Surrogate-model predictions

Compound & Symmetry & System & Functional & Result \\
\hline
HfZrO4 & Pc & complex of Mg on the Hf sublattice and Mg at a site normally held by Zr at nearest-neighbour separation, an ordered alloy & ML-predicted HSE06 & charge-conserving binding energy for Mg_Hf(-1) + Mg_Zr(0) → Mg_Hf–Mg_Zr(-1) 1.17 eV \\
α-SnO & P4/nmm & V_O-Co_i pair & ML-HSE06 & binding energy for v_O(0) + Co_i(+2) → v_O–Co_i(+2) 0.84 eV \\